Calculated results with some random noise added

compound, space group, case, method, result
silicon, -, C_i-F_i complex, approximate HSE06, binding energy for all-neutral constituents 2.39 eV
wurtzite GaN, -, P on N's site next to interstitial Be, approximate HSE06, complex binding energy with E_F at the valence band's top -0.05 eV
zinc-blende InP, -, nearest-neighbor pair of S in place of one P atom and Be in place of one In atom, approximate HSE06, binding energy (positive if they attract) (between neutral defects) 1.88 eV
BN, F-43m, C-on-N substitution adjacent to the Be_B substitutional defect, approximate HSE06, binding energy (attraction positive) for Be_B(-1) + C_N(+1) → Be_B–C_N(0) 1.18 eV